KLiF2 (space group P4/nmm) was studied in ML-r2SCAN, where its estimated V(dE_g/dV) equals -6.47 eV.

SrAl(BO3)F2 (space group P-62c) was studied in ML-r2SCAN, where its estimated V(dE_g/dV) equals -7.32 eV.